These calculated values have been blurred a little, so none is exact

approximate HSE06 hybrid DFT run on o-hafnium oxide in Pca21, No. 29, Hf-site Mg next to O-site C (MgHf–CO) finished: binding energy (positive if they attract) (Fermi level at the conduction band's bottom) = -1.36 eV
approximate HSE06 hybrid DFT run on wurtzite gallium nitride in P63mc, No. 186, H interstitial defect next to N-site As (H_i–As_N) finished: binding energy (positive if they attract) (As_N(0) + H_i(+1) → As_N–H_i(+1)) = -0.09 eV
approximate HSE06 hybrid DFT run on diamond cubic silicon in Fd-3m, No. 227, C interstitial defect next to an Al substitutional (C_i–Al_Si) (remark: Al_Si–C_i can rearrange into a lower defect) finished: binding energy (positive if they attract) (between neutral defects) = 1.54 eV